ML-r²SCAN+rVV10 with HSE06 band edges predicts that the LaOBr(001)–Ir(111) interface has an electron injection barrier of 2.14 eV.